Surrogate-model predictions for materials that may not exist

compound & symmetry & case & theory & result \\
\hline
orthorhombic K2 Se5 Th2 (100) & Cmc21 & - & ML-RPBE & Ead of O using RPBE 1.10 eV \\
tetragonal Hf1 Ni2 Ti5 (001) & I4/mmm & - & ML-RPBE & Ead of Cl using RPBE -2.56 eV \\
rhombohedral Fe3 Ni1 Sb12 (12-32) & R-3 & - & ML-r2SCAN & energy of fluorine adsorption with the regularized-restored SCAN (r²SCAN) functional -0.55 eV \\
cubic Mg3 Pt1 (111) & Pm-3m & - & an ML model of the study of adsorption in HSE06 (starting from r2SCAN's structures) & E_ads(S) from HSE06 -1.91 eV \\
Mn3BiGa4 & P4/mmm & (111) surface & ML-RPBE & Ead of O using RPBE -0.03 eV \\
trigonal C1 Hf1 In1 Zr1 (0001) & P-3m1 & - & ML-RPBE & Ead of N using RPBE -2.35 eV \\
monoclinic Ba3 P4 Sb2 (211) & Cc & - & ML-RPBE & DFT-RPBE OH adsorption energy -0.85 eV \\
hexagonal Ca5 Cu1 Pb3 (0001) & P63/mcm & - & an ML model of the study of adsorption in HSE06+D4 (starting from r2SCAN's structures) & adsorption energy E_ads of CO calculated using HSE06 with the D4 dispersion correction -1.15 eV \\
orthorhombic Mo1 N8 Ti7 (160) & Amm2 & - & ML-r2SCAN & energy of fluorine adsorption with the regularized-restored SCAN (r²SCAN) functional -2.04 eV \\
Mg2FeIr5B2 & P4/mbm & (111) surface & ML-RPBE & Ead of O using RPBE -0.45 eV \\
monoclinic La4 S2 Sb1 Sn1 (201) & P2/m & - & ML-RPBE & Ead of H using RPBE -0.03 eV \\
Pd3Bi5Te & P3m1 & (11-20) surface & ML-RPBE & Ead of H using RPBE 0.33 eV \\
hexagonal Co1 Ir2 Zn1 (10-10) & P63/mcm & - & ML-r2SCAN & energy of oxygen adsorption with the regularized-restored SCAN (r²SCAN) functional 0.16 eV \\
KCuMg3V3O12 & C2/c & (100) surface & ML-RPBE & Ead of H using RPBE -0.84 eV \\
cubic Al1 Pt1 (100) & Pm-3m & - & ML-BEEF-vdW, on RPBE's structures & BEEF-vdW nitrogen adsorption energy E_ads 0.49 eV \\
tetragonal As1 Hg3 Se4 (102) & I-42m & - & an ML model of the study of adsorption in HSE06 (starting from r2SCAN's structures) & adsorption energy E_ads of OH calculated with the HSE06 hybrid functional 0.74 eV \\
hexagonal Fe6 Ga1 Ge1 (10-10) & P63/mmc & - & ML-r2SCAN & energy of hydrogen adsorption with the regularized-restored SCAN (r²SCAN) functional -0.71 eV \\
MgTiPtZn & F-43m & (110) surface & ML-RPBE & DFT-RPBE CO adsorption energy -1.70 eV \\
La4Al3In4 & P-3 & (0001) surface & ML-RPBE & Ead of C using RPBE 2.35 eV \\
Pd3Hf & Amm2 & (100) surface & ML-RPBE & Ead of N using RPBE 0.40 eV \\
Np3As4 & I-43d & (211) surface & an ML model of the study of adsorption in HSE06+D4 (starting from r2SCAN's structures) & adsorption energy E_ads of CO calculated using HSE06 with the D4 dispersion correction -1.23 eV \\
Cu12P4S13 & I-43m & (110) surface & ML-RPBE & DFT-RPBE OH adsorption energy 0.35 eV \\
orthorhombic Ca1 O3 Re1 (100) & Pnma & - & ML-RPBE & Ead of H using RPBE -0.72 eV \\
hexagonal Sn1 Zn1 (10-10) & P63/mmc & - & ML-r2SCAN & energy of oxygen adsorption with the regularized-restored SCAN (r²SCAN) functional 0.37 eV \\
monoclinic In1 O9 Ta3 (10-2) & P21/m & - & an ML model of the study of adsorption in HSE06+D4 (starting from r2SCAN+rVV10's structures) & HSE06-D4 Ead of S 0.78 eV \\
tetragonal Al3 Co4 Si1 (104) & P4/mmm & - & ML-RPBE & DFT-RPBE CO adsorption energy -1.77 eV \\
monoclinic Ag1 K1 O14 Sc2 V4 (100) & P21 & - & ML-RPBE & Ead of N using RPBE 2.41 eV \\
rhombohedral Ba2 S1 Se1 (11-20) & R3m & - & ML-RPBE & Ead of C using RPBE 4.71 eV \\
orthorhombic Ir1 Nb1 V2 (013) & Ama2 & - & ML-RPBE & Ead of C using RPBE 0.87 eV \\
orthorhombic Ag14 Sn1 Zn1 (101) & Amm2 & - & an ML model of the study of adsorption in HSE06 (starting from r2SCAN's structures) & E_ads(Cl) from HSE06 -0.83 eV \\
rhombohedral Mo3 Te5 (20-25) & R-3m & - & an ML model of the study of adsorption in HSE06 (starting from r2SCAN's structures) & E_ads(H) from HSE06 0.14 eV \\
orthorhombic C1 Ti2 Zr1 (021) & Cmcm & - & ML-r2SCAN & energy of fluorine adsorption with the regularized-restored SCAN (r²SCAN) functional -3.17 eV \\